Neural-network predictions for real and hypothetical materials (not first-principles results)

Calculations on MoFe11N4 (P1) with ML-HSE06 yield a predicted band gap of 0.00 eV.
Calculations on HfSi2 on β-Ga2O3(010) with ML-r2SCAN with HSE06 band edges (remark: this method failed a lab check) yield an electron barrier of 0.08 eV.
With ML-HSE06, we obtain for the (001) Na2Si(OH)6 surface (P-1) (from the bulk band edges) an ionization energy of 6.97 eV.
With ML-PBE0, we obtain for KReS4 (R3) a formation energy of -0.66 eV/atom.
Calculations on TiC(100)/1L-α-In2Se3 (octahedral In down) with ML-r2SCAN+rVV10 yield a unrelaxed work of separation of 0.57 J/m².
Calculations on CaZrNbC3 (F-43m) with ML-r²SCAN yield a shear modulus of 91 GPa.
With ML-HSE06 with spin-orbit coupling where it matters, over all directions, we obtain for BaSnTeO6 (P-1) a mean electron effective mass of 0.49 m_e.
With ML-r2SCAN+rVV10, we obtain for non-crystalline silicon aluminum boron niobium oxide (Al/(Si+Al+B+Nb) = 0.26, B/(Si+Al+B+Nb) = 0.14, Nb/(Si+Al+B+Nb) = 0.14) (remark: a learned potential made the glass) a formation energy of -2.92 eV/atom.